Estimated by a model fitted to DFT

- 4H-SiC, defect pair of a Si-site vacancy and a substitutional P impurity at the Si site: estimated HSE06 hybrid DFT (remark: shallow levels aren't counted) (0/−1) defect level above the top of the valence band 1.85 eV
- HfO2 in Pca21, P on O's site next to interstitial F: ML-predicted HSE06 hybrid DFT (remark: shallow levels aren't counted) (+5/+4) defect level below the bottom of the conduction band 5.32 eV